According to ML-HSE06 + SOC, the AlGaSb (Al fraction 0.5625)–Cd0.5625Mg0.4375S0.5Se0.5 heterointerface, coherently strained to (110)-oriented InAs0.9375Sb0.0625 (remark: this method failed a lab check) has a conduction band offset ΔE_c (positive if lower in the first layer) of -0.86 eV.

At the ML-HSE06 + SOC level, the InGaAs (In fraction 0.6875)–InAsP (P fraction 0.6875) heterointerface, coherently strained to (001)-oriented InP (remark: this method failed a lab check) shows a conduction band offset ΔE_c (positive if lower in the first layer) of 0.26 eV.

According to ML-HSE06 + SOC, the SiGe (Ge fraction 0.25)–SiGe (Ge fraction 0.34375) heterointerface, coherently strained to (110)-oriented Si0.75Ge0.25 (remark: this method failed a lab check) has a conduction band offset ΔE_c (positive if lower in the first layer) of 0.04 eV.

At the ML-HSE06 + SOC level, the MgZnO (Mg fraction 0.125)–InGaN (In fraction 0.3125) heterointerface, coherently strained to (0001)-oriented GaN (remark: this method failed a lab check) shows a conduction band offset ΔE_c (positive if lower in the first layer) of -0.64 eV.

At the ML-HSE06 + SOC level, the CdTe–GaPSb (Sb fraction 0.5) heterointerface, coherently strained to (001)-oriented CdTe (remark: this method failed a lab check) shows a conduction band offset ΔE_c (positive if lower in the first layer) of -0.59 eV.

According to ML-HSE06 + SOC, GaAs0.375Sb0.625/GaAs on GaAs(001) (remark: this method failed a lab check) has a conduction band offset ΔE_c (positive if lower in the first layer) of -0.19 eV.

According to ML-HSE06 + SOC, In0.5625Al0.4375As0.25P0.75/Al0.5625Ga0.4375As on GaAs0.75P0.25(001) (remark: this method failed a lab check) has a conduction band offset ΔE_c (positive if lower in the first layer) of 0.13 eV.

At the ML-HSE06 + SOC level, Si0.0625Ge0.9375/AlAs0.6875P0.3125 on GaAs(110) (remark: this method failed a lab check) shows a conduction band offset ΔE_c (positive if lower in the first layer) of -0.08 eV.

At the ML-HSE06 + SOC level, the InAlN (In fraction 0.125)–AlGaN (Al fraction 0.6875) heterointerface, coherently strained to (0001)-oriented AlN (remark: this method failed a lab check) shows a conduction band offset ΔE_c (positive if lower in the first layer) of 0.32 eV.

According to ML-HSE06 + SOC, the AlGaN (Al fraction 0.25)–MgZnO (Mg fraction 0.375) heterointerface, coherently strained to (0001)-oriented GaN (remark: this method failed a lab check) has a conduction band offset ΔE_c (positive if lower in the first layer) of -0.15 eV.

According to ML-HSE06 + SOC, Ge0.875Sn0.125/Si0.0625Ge0.9375 on Si(001) (remark: this method failed a lab check) has a conduction band offset ΔE_c (positive if lower in the first layer) of 0.11 eV.

According to ML-HSE06 + SOC, the Al0.875Ga0.125As0.1875P0.8125–GaAsP (P fraction 0.1875) heterointerface, coherently strained to (001)-oriented Si (remark: this method failed a lab check) has a conduction band offset ΔE_c (positive if lower in the first layer) of 0.40 eV.

According to ML-HSE06 + SOC, the InGaAs (In fraction 0.9375)–InAlP (In fraction 0.1875) heterointerface, coherently strained to (001)-oriented GaAs0.75Sb0.25 (remark: this method failed a lab check) has a conduction band offset ΔE_c (positive if lower in the first layer) of 0.56 eV.

According to ML-HSE06 + SOC, the ZnMgS (Zn fraction 0.0625)–GaAsP (P fraction 0.0625) heterointerface, coherently strained to (110)-oriented GaAs (remark: this method failed a lab check) has a conduction band offset ΔE_c (positive if lower in the first layer) of -0.46 eV.

According to ML-HSE06 + SOC, In0.6875Ga0.3125P/GaAs0.8125P0.1875 on GaSb(001) (remark: this method failed a lab check) has a conduction band offset ΔE_c (positive if lower in the first layer) of -0.17 eV.

At the ML-HSE06 + SOC level, Si/In0.125Al0.3125Ga0.5625P0.875Sb0.125 on Si(001) (remark: this method failed a lab check) shows a conduction band offset ΔE_c (positive if lower in the first layer) of 0.33 eV.